All values below are estimates from a machine-learned model of what the named method would give, not calculations or measurements. Some random noise has been added.

At the surrogate HSE06 level, the binding energy (separated minus paired, all defects neutral) for a pair of adjacent defects in anatase TiO2 comprising substitutional Na on the Ti site and As on the O sublattice is 3.8 eV.
Going by surrogate HSE06, the pairwise binding energy for C at an interstitial site paired with Si substituting for O at nearest-neighbour distance in anatase TiO2 (remark: all defects neutral) should be about 3.05 eV.
Modelling the 1NN complex of H substituting for O with As on the Sn sublattice in rutile SnO2 with surrogate HSE06, one finds that the association energy (energy released on pairing, with all species neutral) is 0.9 eV.
This section concerns wurtzite GaN containing the W_Ga substitutional defect and the Mn interstitial as nearest neighbours (remark: all defects neutral), whose defect-pair binding energy in surrogate HSE06 is about 1.05 eV.
Based on surrogate HSE06, the pair binding energy for a vacant F site and one Bi atom in place of a host F atom side by side in CaF2 (remark: all defects neutral) is estimated at about 3.1 eV.
We report the surrogate HSE06 pair binding energy for the nearest-neighbour configuration of an extra Na atom between lattice sites and the Ta_i defect in zinc-blende BAs (remark: all defects neutral) as 1.2 eV.
The predicted defect-pair binding energy (all species neutral, positive for attraction) for the first-neighbour pair formed by the P-on-O substitution and a single Sb atom replacing O in rutile SnO2, using surrogate HSE06, is 1.00 eV.
In this work, the pair binding energy (neutral charge states, negative if unbound) for an adsorbed S atom adjacent to a vacancy left by a missing Mo atom in monolayer MoS2 at the surrogate HSE06 level is about 2.42 eV.
Estimated defect-pair binding energy for a single N atom replacing As and one Zr atom in an interstitial position in adjacent positions in the zinc-blende BAs lattice (remark: all defects neutral) (surrogate HSE06): about 2.85 eV.
For a system consisting of a vacancy left by a missing Zn atom paired with one Hf atom in an interstitial position at nearest-neighbour distance in InGaZnO4 (remark: all defects neutral), the surrogate HSE06 binding energy is 8.88 eV.
For the nearest-neighbour pair of a single B interstitial and Mg on the Si sublattice in zircon, ZrSiO4, surrogate HSE06 gives the pair dissociation energy (energy needed to split the neutral pair into isolated neutral defects) as 8.1 eV.
Modelling Br substituting for O and the V_Hf defect on neighbouring sites in polar orthorhombic HfO2 with surrogate HSE06, one finds that the defect-pair binding energy (all species neutral, positive for attraction) is about 7.1 eV.
With the surrogate HSE06 functional, the neutral-state binding energy for a complex of Sb substituting for Al and a vacancy left by a missing As atom at nearest-neighbour separation in zinc-blende AlAs works out to 2.7 eV.
